Predictions of a model fitted to DFT for possibly hypothetical materials

ML-r²SCAN with HSE06 band edges gives a nickel-on-copper substitution in hexagonal Tb3CuSiSe7 in P63, No. 173 (growth conditions giving the lowest defect formation energy) (remark: further charges may be stable) an energy of defect formation with the Fermi level at the gap centre of 0.67 eV.
ML-r²SCAN predicts that a-HfO2 with a Ga3Al overlayer (remark: a learned potential made the glass; this method failed a lab check) has an effective work function (EWF) of 3.68 eV.
ML-r²SCAN gives the (001) surface of Y3NiAl3 in C2/m a vacuum work function of 3.32 eV.
ML-r²SCAN predicts that orthorhombic OsSnS4 in Imma, No. 74 (temperature: 300) has a mean κ_lat at room temperature with no phonon–isotope scattering (r2SCAN phonon BTE) of 15.2 W/(m·K).
ML-r²SCAN predicts that the (150) orthorhombic Hf2RhIr surface in Cmcm, No. 63 has a specific surface energy of 2.04 J/m^2.
ML-r²SCAN+rVV10 with HSE06 band edges predicts that K(110)/layered boron nitride-structured BN(0001) has an n-type Schottky barrier of 1.13 eV.
ML-r²SCAN gives orthorhombic Pd8AgSb2 in Immm, No. 71 a Drude plasma frequency of 4.46 eV.
ML-r²SCAN gives rhombohedral Ca4Se3 in R-3m, No. 166 an E_form of -1.92 eV atom⁻¹.
an ML model of a dielectric-dependent hybrid + spin-orbit coupling gives a KTaxNb1−xO3 (x = 0.25)/BaxSr1−xHfO3 (x = 0.5) heterostructure grown on LaScO3(001) (remark: this method failed a lab check) a hole barrier from KTa0.25Nb0.75O3 into Ba0.5Sr0.5HfO3 of 0.51 eV.
ML-HSE gives monoclinic RuSnP in P21/c, No. 14 a predicted energy gap of 0.00 eV.
ML-r²SCAN+rVV10 predicts that monoclinic C7H4AgBrO3 in P21/c, No. 14 has a predicted energy gap of 2.46 eV.
ML-r²SCAN+rVV10 gives Cd(0001)/BeAl2O4(100) (remark: this method failed a lab check) a work of separation (WoS) of 1.15 J/m^2.